Estimates for ideal, clean interfaces

Heusler Co2FeSi (110) with an orthorhombic Ni2Ge (101) overlayer / ML-predicted r²SCAN+rVV10 / separation work: 3.67 J/m²
tetragonal BaMoO4 (001) with a monoclinic Al2O3 (100) overlayer / ML-predicted r²SCAN+rVV10 / separation work: 0.83 J/m²
cubic Ir3Ge7 (110) with a cubic Pd16S7 (110) overlayer / ML-predicted r²SCAN+rVV10 / separation work: 2.89 J/m²
orthorhombic K2PtS2 (001) with a monoclinic Nb2Se3 (10-1) overlayer / ML-predicted r²SCAN+rVV10 (remark: this method failed a lab check: work of separation) / separation work: 0.38 J/m²
tetragonal AlInAs2 (100) [zincblende (110)] with a rhombohedral LiPb (11-20) overlayer / ML-predicted r²SCAN+rVV10 (remark: this method failed a lab check: work of separation) / separation work: 0.76 J/m²
trigonal La2O2S (0001) with a cubic ZnSe (111)A overlayer / ML-predicted r²SCAN+rVV10 / separation work: 0.89 J/m²
V-ended V2AlC (0001) covered by Be (0001) / ML-predicted r²SCAN+rVV10 (remark: this method has passed no lab check, and failed one on pairs that react) / ideal work of separation (W_sep): 4.66 J/m²
Ca(001) on MoSi2(001) (molybdenum disilicide structure) / ML-predicted r²SCAN+rVV10 (remark: this method has passed no lab check, and failed one on pairs that react) / ideal work of separation (W_sep): 2.49 J/m²